ML-r2SCAN+rVV10 with HSE06 band edges predicts that 1L WSSe (S side down) supported on RuAl (110) (remark: this method failed a lab check) has an Ec − EF at the interface of 0.70 eV.